# Surrogate-model predictions

Co2C3Br5O15 [P212121] was studied in ML-r2SCAN+rVV10 and r2SCAN, where its longitudinal d$_{max}$ equals 1.1 pC/N.
Within ML-r2SCAN+rVV10, RaAgNaI$_{4}$ [Imma, orthorhombic] is found to have a hole effective mass along the c axis of 2.09 m_0.
Within ML-r2SCAN meta-GGA, Y2Hf4ZnGe3 [P-4m2] is found to have a reflectance at a wavelength of 450 nm of 44.2 %.
Cr2Si2O7 [C2/m] was studied in ML-r2SCAN+U, where its second-order elastic constant C$_{12}$ equals 114 GPa.
VTaGe$_{2}$Sb$_{2}$ [P4mm, tetragonal] was studied in ML-r2SCAN meta-GGA, where its B equals 129 GPa.
Within ML-r2SCAN meta-GGA, SnTl$_{3}$Na$_{3}$O$_{8}$ [R$\bar{3}$m, rhombohedral] is found to have a cohesive energy E$_{c}$ of 3.69 eV per atom.
Within ML-r2SCAN+rVV10, SrMg$_{2}$Sb$_{2}$ (0001) [P$\bar{3}$m1]/PbSe (100) [Fm$\bar{3}$m] is found to have an interfacial dipole of -0.12 eV.
Within ML-HSE06, of the electrons alone, at long wavelengths, Sr$_{4}$Ra$_{3}$SO$_{8}$ [P1, triclinic] is found to have a real part of the refractive index of 1.90.
Ce2 Nd2 O11 Ru1 Sb1 [P-1] was studied in ML-r2SCAN meta-GGA, where its average phonon wavenumber equals 320 1/cm.
Pt$_{4}$CoZn$_{3}$Ti$_{8}$Sr$_{4}$ [I4mm, tetragonal] was studied in ML-r2SCAN meta-GGA, where its imaginary part of the dielectric constant due to interband transitions at 0.5 eV equals 54.
Within ML-r2SCAN+rVV10, Ba6Te2Se3O [C2/m] (at 300 K) is found to have a lattice component of thermal conductivity (κ$_{l}$) of 1.70 W m-1 K-1.
CuPd12 [I4/mmm] was studied in ML-r2SCAN meta-GGA, where its maximum plasma frequency equals 5.58 eV.